formula & symmetry & theory & result \\
\hline
AsP4SeSi4 & I4mm & ML-DFT-r2SCAN & reflectivity at 650 nm 31.6 % \\
F6MgSi & R-3 & ML-r²SCAN + spin-orbit coupling & spin-splitting parameter α of the conduction band 0.0000 eV Å \\